CsRbSn$_2$As$_2$ (P3m1) / ML-r²SCAN and r²SCAN+rVV10 / static permittivity: 12
CrRhSe$_4$ (C2/m) / ML-r²SCAN+rVV10, from the Fermi surface / mean plasma frequency: 3.0 eV
monolayer PtSe2 on As(0001) / ML-r²SCAN+rVV10 / unrelaxed work of separation: 0.3 J/m²
Sr2La8TiSi5O26 (P1) / an ML model of an optimally tuned hybrid with spin-orbit coupling / predicted band gap: 6.9 eV
Sc$_8$Bi$_3$Te$_8$PS$_3$ (P4/mmm) / ML-r2SCAN meta-GGA / shear modulus: 28 GPa
monoclinic AgSnO(TaO4) (C2/c), Sn on the Ta site / ML-r²SCAN with HSE06 band edges (remark: further charges may be stable) / transition level above valence band (0/-1): 1.1 eV
Ca5Te4S (Immm), S and Te on each other's sites, charge: 0 / ML-r2SCAN meta-GGA / energy to exchange two nearby atoms: -0.1 eV
Zn0.5625Cd0.4375Se/MgS on Si0.25Ge0.75(001) / ML-HSE06 with spin–orbit coupling (remark: this method failed a lab check) / electron barrier from the first layer into the second: 1.0 eV
Si0.6875Ge0.3125/Al0.6875Ga0.3125As on Si0.25Ge0.75(001) / ML-HSE06 with spin–orbit coupling (remark: this method failed a lab check) / electron barrier from the first layer into the second: 0.5 eV
SiI$_2$ (P6$_3$/m), (12$\bar{3}$0) surface / ML-r²SCAN+rVV10 / surface energy: 0.1 J/m2
Zr2ErTm3 (C2/c), neutral Er vacancy, Er-rich / ML-r2SCAN meta-GGA / defect formation energy: 2.1 eV
CuAu(101)/NaTaO$_3$(010) interface / ML-r²SCAN+rVV10 (remark: this method failed a lab check) / work of separation: 0.6 J/m²
Pd (Fm-3m), dilute Ga solute / ML-r2SCAN meta-GGA / heat of solution from its element: -2.0 eV
Ba$_2$MnGa$_4$SnPd$_6$ (P$\bar{4}$m2) / ML-r2SCAN meta-GGA / energy of formation: -0.6 eV/atom
Pb(111)/rutile-type GeO$_2$(100) interface / ML-r²SCAN+rVV10 (remark: this method failed a lab check) / work of separation: 0.4 J/m²
Ca$_8$CuGa$_2$ (C2/m) / ML-r2SCAN meta-GGA / plasma frequency: 1.9 eV
Ca$_4$As$_2$O$_9$ (P$\bar{3}$c1), (10$\bar{1}$0) surface / an ML model of the study of adsorption in HSE06+D4 (starting from r²SCAN's structures) / adsorption energy of F by HSE06+D4: 0.5 eV
MoPt$_2$Ge$_3$ (Pmc2$_1$) / ML-r2SCAN meta-GGA / predicted band gap: 0.0 eV
Co$_2$BiSb$_3$P$_2$ (Pmn2$_1$), Co_P + P_Co antisite pair, charge: 0 / ML-r2SCAN meta-GGA / energy to exchange two nearby atoms: 3.1 eV
ScB$_2$/Si(110) interface / ML-r2SCAN meta-GGA / interface energy: 1.2 J/m²
YbBi$_2$O$_4$Br (P4/mmm) / ML-r2SCAN meta-GGA (remark: without LO-TO splitting) / top optical phonon: 541 cm-1
Zn$_2$TeSe (P3m1), Al at the Zn position (Al$_\text{Zn}$) / ML-HSE06 hybrid DFT (remark: further charges may be stable) / transition level above valence band (+1/0): 1.5 eV
Y in Ru at 550 K / ML-r2SCAN meta-GGA / free energy of segregation to grain boundaries: -1.1 eV